| Crystal | Theory | Remark | Result |
|---|---|---|---|
| a-Ge0.16As0.19Se0.27S0.38 | ML-r²SCAN+rVV10 | a learned potential made the glass | elastic modulus (E) 14.1 GPa |
| PdZn/amorphous ZrO2 | ML-r²SCAN | a learned potential made the glass; this method failed a lab check | EWF 4.12 eV |
| a-As–S (20 at.% As and 80 at.% S) | ML-HSE | a learned potential made the glass | estimated gap without tail states 2.92 eV |
| a-C-Si-H-N (26 at.% Si, 10 at.% H and 4 at.% N, balance C, mass density 2.414 g cm⁻³) | ML-r²SCAN+rVV10 | a learned potential made the glass | formation energy E_f 0.32 eV atom⁻¹ |